GaAs0.8125P0.1875/AlP on GaAs0.5P0.5(001) / ML-HSE06 with spin–orbit coupling (remark: this method failed a lab check) / barrier height for electrons going from GaAs0.8125P0.1875 to AlP -0.6 eV
Mo2FeCaO6 in C2/c, #15 / ML-r²SCAN+U / bulk modulus B_0 128 GPa
ordered GaAs0.875P0.125 in F-43m, #216, neutral P vacancy (VP), in the phosphorus-rich limit / ML-r²SCAN / ΔE_f 3.9 eV
Cd2Be4MgSe7 in P21212, #18 / ML-r²SCAN / bulk modulus B_0 65 GPa
YSiTe(001) surface in P4/nmm, #129 / ML-r²SCAN / vacuum work function 5.3 eV
LaCuSm in P-62m, #189 / ML-r²SCAN / formation energy from the elements -0.1 eV/atom
TiN(001) coating on olivine-structured Mg2SiO4(100) / ML-r²SCAN+rVV10 with HSE06 band edges / n-type Schottky barrier height 2.1 eV
melt-quenched amorphous Hf0.43Ta0.32Al0.25O2.035 / ML-r²SCAN+rVV10 (remark: a learned potential made the glass) / elastic modulus 129 GPa